Task: estimate the ML-DFT (r2SCAN) result for Ni2SbTe(10-10) surface in P-6m2, No. 187.
Answer: adsorption energy of Cl by r2SCAN -0.57 eV

Task: estimate the ML-DFT (r2SCAN) result for LaAuCo in Pnma.
Answer: shear modulus 24.6 GPa

Task: estimate the ML-DFT (r2SCAN) result for RhMnTiHf in P4mm, No. 99.
Answer: bulk modulus 194 GPa

Task: estimate the ML-r²SCAN+rVV10 result for Os(0001)/Nb2O5(111) (remark: this method failed a lab check).
Answer: work of separation 1.43 J/m²